These calculated values have been blurred a little, so none is exact

formula & symmetry & case & functional & remark & result \\
\hline
o-HfO$_{2}$ & Pca2$_{1}$, no. 29 & Sc$_{Hf}$-Sr$_{Hf}$ pair & approximate HSE06 & the host may rearrange around Sc_Hf–Sr_Hf(+1) & (0/+) charge transition level above the VBM 0.51 eV \\
rock-salt MgO & - & Ga$_{Mg}$-Ti$_{Mg}$ pair & approximate HSE06 & - & (2+/3+) charge transition level above the VBM 2.77 eV \\
4H-SiC & P63mc & B on C's site next to Mg on Si's site & approximate HSE06 & B_C–Mg_Si can rearrange into a lower defect & (3−/2−) charge transition level above the VBM 2.84 eV \\
α-quartz GeO$_{2}$ & P3$_{1}$21, no. 152 & Al$_{Ge}$-Hf$_{Ge}$ pair & approximate HSE06 & the host may rearrange around Al_Ge–Hf_Ge(+1) & (0/+) charge transition level above the VBM 0.26 eV \\
wurtzite AlN & - & Hf$_{Al}$-Li$_{Al}$ pair & approximate HSE06 & - & (−/0) charge transition level above the VBM 0.9 eV \\
beta-Ga2O3 & C2/m & Ca on Ga's site next to Mg on Ga's site & approximate HSE06 & - & (2−/−) charge transition level above the VBM 1.16 eV \\
ordered Hf$_{0.5}$Zr$_{0.5}$O$_{2}$ & Pc, no. 7 & Al$_{Zr}$-Ga$_{Hf}$ pair, ordered alloy & approximate HSE06 & the host may rearrange around Al_Zr–Ga_Hf(+1); the host may rearrange around Al_Zr–Ga_Hf(0) & (0/+) charge transition level above the VBM 0.64 eV \\
diamond cubic Si & Fd$\bar{3}$m, no. 227 & B$_{Si}$-Zn$_{Si}$ pair & approximate HSE06 & - & (2−/−) charge transition level above the VBM 0.69 eV \\
hexagonal GaN & - & Mn$_{Ga}$-H$_{i}$ pair & approximate HSE06 & at or just beyond a band edge in HSE06 & (−/0) charge transition level above the VBM 3.34 eV \\
theta-Al2O3 & C2/m & Ga on Al's site next to Ga on Al's site & approximate HSE06 & some electrons of Ga_Al–Ga_Al(-2) may be the host's own; the host may rearrange around Ga_Al–Ga_Al(-2) & (2−/0) charge transition level above the VBM 6 eV \\
InGaZnO$_{4}$ & P2/m, no. 10 & N$_{O}$-N$_{O}$ pair, ordered alloy & approximate HSE06 & - & (+/2+) charge transition level above the VBM 1.81 eV \\
α-quartz SiO$_{2}$ & - & As$_{Si}$-Ga$_{Si}$ pair & approximate HSE06 & - & (2−/0) charge transition level above the VBM 5.74 eV \\